Surrogate-model predictions for materials that may not exist

formula	method	unrelaxed work of separation [J/m²]
AuAl2 (111) contact to 1L Sb2Te3	ML-r²SCAN+rVV10	0.79